Learned estimates of DFT results for known or invented materials (not simulated directly).

[ML-r2SCAN+rVV10] Tm2MgGeO2 (P-3m1): bulk modulus = 115 GPa
[ML-r2SCAN+rVV10] Ti₆Ru₆AsP₅ (P3): predicted band gap = 0.00 eV
[ML-r²SCAN] RhPd₃Bi₈ (P2/m): plasma frequency = 4.51 eV
[ML-r2SCAN+rVV10 with HSE06 band edges] F-43m BP(110) on Pnma Ca2GeO4(100): valence offset (film less substrate) = 1.37 eV
[ML-r2SCAN+U] Rb₂PrPu₃O₁₂ (C2/m) (remark: 4f levels left out): predicted band gap = 1.14 eV
[ML-r²SCAN] Ni2CuAl8 (P4/mmm): predicted band gap = 0.00 eV
[ML-r2SCAN, quasi-harmonic to first order] Rb₃Co₂Au₄ (P3̄m1): mean linear thermal expansion at 300 K by r2SCAN = 24.1 10⁻⁶/K
[ML-r2SCAN with hybrid band edges] a-Zr₀.₈Sr₀.₂O₁.₈ on a GaN substrate (remark: a learned potential made the glass; this method failed a lab check): electron barrier = 1.64 eV
[ML-HSE] C₁₀H₁₈Cu₂Mg₄O₁₀ (P1̄), (010) facet, from the bulk band edges: ionization energy = 5.88 eV
[ML-r²SCAN] LaIn3Ga3Fe3Cu3 (R-3), (10-11) surface: work function = 3.87 eV
[ML-r2SCAN+rVV10] ordered GaTe₀.₁₂₅Se₀.₈₇₅ (R3m): formation energy = -0.62 eV per atom
[ML-GGA-PBEsol] FeNi₃Ag₈Ge₁₂ (I2₁2₁2₁): phonon-limited resistivity at 300 K = 54 μΩ cm
[ML-r²SCAN] Sr₆Ge₂ON (P2₁/c), (001) facet: work function = 2.47 eV
[ML-r2SCAN+rVV10] Re(0001) on HfO2(210) (polar orthorhombic hafnia structure) (remark: this method failed a lab check): work of separation = 1.58 J/m²
[ML-HSE06 + spin-orbit coupling] InGaAs (25% In)/ZnS₀.₆₂₅Se₀.₁₂₅Te₀.₂₅, coherently strained to (001)-oriented InAs (remark: this method failed a lab check): hole barrier from the first layer into the second = 0.51 eV
[ML-r2SCAN+rVV10 with HSE06 band edges] TaSi₂(101̄0)/ZnGa₂Te₄(100) interface (remark: this method failed a lab check): electron barrier = 1.04 eV
[ML-r²SCAN] RuPd₂ (P3̄m1), (112̄0) facet: surface energy = 1.94 J/m²
[ML-r2SCAN+rVV10] Rb₃I₂Br (Immm): hole mass = 2.47 m_e
[ML-r2SCAN+rVV10] P₄S₆ (tetraphosphorus hexasulfide) (P2₁/c), (101̄) facet: ionization energy = 6.20 eV
[ML-r²SCAN] amorphous Al70Ge26Ba4 oxide (remark: a learned potential made the glass): static dielectric constant = 8.9
[ML-HSE] Hf3Zr9O23 (P1): predicted band gap = 1.96 eV
[ML-r2SCAN with HSE06's shift] amorphous Si₂Se₃ (remark: a learned potential made the glass; this method failed a lab check): predicted Tauc gap = 2.43 eV
[ML-RPBE] Sm₁₆O₁₅ (R3̄m), (0001) facet: adsorption energy of N by RPBE = -1.89 eV
[ML-r2SCAN with HSE06 band edges] Ca₃HgF₈ (P2₁2₁2₁), hydrogen in an interstitial position (remark: further charges may be stable): transition level above valence band (+1/0) = 4.06 eV